Properties predicted by machine learning for possibly hypothetical materials.

ML-DFT (r2SCAN) run on CaBe(SeO4)2 (100) surface in P-4 finished: surface energy = 0.43 J/m²